Machine-learning estimates, not calculations

Compound & Space group & Case & Method & Result \\
\hline
germanium-I & - & Te$_{\mathrm{Ge}}$–Mg$_{\mathrm{Ge}}$ center & estimated HSE06 hybrid DFT & pairing energy (E$_F$ at the CBM, positive if bound) 1.54 eV \\
tetragonal strontium titanium oxide & No. 140 & Zn$_{\mathrm{Ti}}$–Be$_{\mathrm{Ti}}$ center & surrogate HSE06 hybrid DFT & pairing energy (E$_F$ at midgap, positive if bound) -0.16 eV \\
wurtzite GaN & P63mc & interstitial Be next to interstitial Fe & estimated HSE06 hybrid DFT & pairing energy (neutral defects, positive if bound) 0.6 eV \\
rutile GeO2 & P42/mnm & Ga on Ge's site next to Ga on Ge's site & estimated HSE06 hybrid DFT & pairing energy (Ga$_{\mathrm{Ge}}^{0}$ + Ga$_{\mathrm{Ge}}^{0}$ → (Ga$_{\mathrm{Ge}}$–Ga$_{\mathrm{Ge}}$)$^{0}$, positive if bound) 0.65 eV \\
CuAu-I ordered InGaAs$_2$ & No. 115 & Ta$_{\mathrm{Ga}}$–S$_{\mathrm{As}}$ center, compositionally ordered alloy & surrogate HSE06 hybrid DFT & pairing energy (neutral defects, positive if bound) 0.3 eV \\
zircon-type ZrSiO$_4$ & - & W$_{\mathrm{Si}}$–La$_{\mathrm{Si}}$ center & ML-predicted HSE06 hybrid DFT & pairing energy (La$_{\mathrm{Si}}^{0}$ + W$_{\mathrm{Si}}^{+2}$ → (La$_{\mathrm{Si}}$–W$_{\mathrm{Si}}$)$^{+2}$, positive if bound) 0.29 eV \\
zinc-blende gallium(III) arsenide & No. 216 & Cl$_{\mathrm{i}}$–P$_{\mathrm{As}}$ center & ML-estimated HSE06 hybrid DFT & pairing energy (P$_{\mathrm{As}}^{0}$ + Cl$_{\mathrm{i}}^{-1}$ → (P$_{\mathrm{As}}$–Cl$_{\mathrm{i}}$)$^{-1}$, positive if bound) 0.26 eV \\
zinc-blende ZnSe & F-43m & C on Se's site next to interstitial Li & estimated HSE06 hybrid DFT & pairing energy (C$_{\mathrm{Se}}^{-1}$ + Li$_{\mathrm{i}}^{+1}$ → (C$_{\mathrm{Se}}$–Li$_{\mathrm{i}}$)$^{0}$, positive if bound) 0.8 eV \\
monoclinic hafnium dioxide & - & N$_{\mathrm{i}}$–Li$_{\mathrm{Hf}}$ center & surrogate HSE06 hybrid DFT & pairing energy (Li$_{\mathrm{Hf}}^{-2}$ + N$_{\mathrm{i}}^{+2}$ → (Li$_{\mathrm{Hf}}$–N$_{\mathrm{i}}$)$^{0}$, positive if bound) 3.75 eV \\
cubic boron monoarsenide & No. 216 & Ga$_{\mathrm{As}}$–Al$_{\mathrm{B}}$ center & estimated HSE06 hybrid DFT & pairing energy (Al$_{\mathrm{B}}^{0}$ + Ga$_{\mathrm{As}}^{-1}$ → (Al$_{\mathrm{B}}$–Ga$_{\mathrm{As}}$)$^{-1}$, positive if bound) -0.02 eV \\
2H-MoS2 & P63/mmc & Al on Mo's site next to F on S's site & surrogate HSE06 hybrid DFT & pairing energy (Al$_{\mathrm{Mo}}^{-2}$ + F$_{\mathrm{S}}^{+1}$ → (Al$_{\mathrm{Mo}}$–F$_{\mathrm{S}}$)$^{-1}$, positive if bound) 1.83 eV \\
beta-Si3N4 & P63/m & Lu on Si's site next to Lu on Si's site & ML-HSE06 hybrid DFT & pairing energy (neutral defects, positive if bound) 0.45 eV \\
zinc-blende InP & F-43m & As on In's site next to Sb on In's site & ML-predicted HSE06 hybrid DFT & pairing energy (As$_{\mathrm{In}}^{+2}$ + Sb$_{\mathrm{In}}^{+2}$ → (As$_{\mathrm{In}}$–Sb$_{\mathrm{In}}$)$^{+4}$, positive if bound) -1.06 eV \\
alpha-quartz silicon dioxide & - & H$_{\mathrm{i}}$–Zn$_{\mathrm{Si}}$ center & ML-HSE06 hybrid DFT & pairing energy (Zn$_{\mathrm{Si}}^{-2}$ + H$_{\mathrm{i}}^{+1}$ → (Zn$_{\mathrm{Si}}$–H$_{\mathrm{i}}$)$^{-1}$, positive if bound) 3.46 eV \\
4H-carborundum & No. 186 & Mn$_{\mathrm{i}}$–O$_{\mathrm{C}}$ center & surrogate HSE06 hybrid DFT & pairing energy (neutral defects, positive if bound) 1.75 eV \\
alpha-SnO & P4/nmm & I on O's site next to P on Sn's site & surrogate HSE06 hybrid DFT & pairing energy (I$_{\mathrm{O}}^{+1}$ + P$_{\mathrm{Sn}}^{+1}$ → (I$_{\mathrm{O}}$–P$_{\mathrm{Sn}}$)$^{+2}$, positive if bound) 0.14 eV \\
cubic carbon (C) & No. 227 & Pd$_{\mathrm{C}}$–In$_{\mathrm{C}}$ center & ML-predicted HSE06 hybrid DFT & pairing energy (In$_{\mathrm{C}}^{-1}$ + Pd$_{\mathrm{C}}^{-2}$ → (In$_{\mathrm{C}}$–Pd$_{\mathrm{C}}$)$^{-3}$, positive if bound) -0.48 eV \\
c-elemental silicon & - & Cl$_{\mathrm{i}}$–Pd$_{\mathrm{Si}}$ center & ML-predicted HSE06 hybrid DFT & pairing energy (neutral defects, positive if bound) 1.47 eV \\
c-indium sesquioxide & - & Te$_{\mathrm{O}}$–C$_{\mathrm{O}}$ center & ML-predicted HSE06 hybrid DFT & pairing energy (C$_{\mathrm{O}}^{+6}$ + Te$_{\mathrm{O}}^{0}$ → (C$_{\mathrm{O}}$–Te$_{\mathrm{O}}$)$^{+6}$, positive if bound) 0.48 eV \\
hexagonal boron nitride & - & O$_{\mathrm{i}}$–F$_{\mathrm{i}}$ center & surrogate HSE06 hybrid DFT & pairing energy (E$_F$ at the VBM, positive if bound) 1.46 eV \\
rhombohedral lanthanum aluminum oxide & No. 167 & Se$_{\mathrm{O}}$–C$_{\mathrm{O}}$ center & estimated HSE06 hybrid DFT & pairing energy (E$_F$ at the CBM, positive if bound) 0.35 eV \\
monoclinic zirconium oxide & - & Ni$_{\mathrm{i}}$–Ti$_{\mathrm{Zr}}$ center & ML-predicted HSE06 hybrid DFT & pairing energy (Ti$_{\mathrm{Zr}}^{0}$ + Ni$_{\mathrm{i}}^{+3}$ → (Ti$_{\mathrm{Zr}}$–Ni$_{\mathrm{i}}$)$^{+3}$, positive if bound) 0.43 eV \\
theta-Al2O3 & C2/m & C on O's site next to interstitial H & estimated HSE06 hybrid DFT & pairing energy (C$_{\mathrm{O}}^{0}$ + H$_{\mathrm{i}}^{-1}$ → (C$_{\mathrm{O}}$–H$_{\mathrm{i}}$)$^{-1}$, positive if bound) 2.78 eV \\
wurtzite BeO & P63mc & B on Be's site next to interstitial N & ML-predicted HSE06 hybrid DFT & pairing energy (B$_{\mathrm{Be}}^{-1}$ + N$_{\mathrm{i}}^{-3}$ → (B$_{\mathrm{Be}}$–N$_{\mathrm{i}}$)$^{-4}$, positive if bound) 0.69 eV \\